Machine-learning estimates, not calculations

{"formula": "I4/mmm Sr4P2O(001)/R-3c Al2O3(11-23)", "xc": "ML-estimated r²SCAN+rVV10", "work per unit area to separate the interface into two free surfaces [J m-2]": 2.04}
{"formula": "Pm-3n Cr3Si(110)/P-6m2 MoP(10-10)", "xc": "ML-estimated r²SCAN+rVV10", "work per unit area to separate the interface into two free surfaces [J m-2]": 4.34}
{"formula": "Cmcm NiB(110) on P63mc MoN(10-11)", "xc": "ML-estimated r²SCAN+rVV10", "work per unit area to separate the interface into two free surfaces [J m-2]": 3.78}
{"formula": "Cmcm ZrTe5(010) on P21/c BaO2H2(001)", "xc": "ML-estimated r²SCAN+rVV10", "remark": "this method failed a lab check: work of separation", "work per unit area to separate the interface into two free surfaces [J m-2]": 0.29}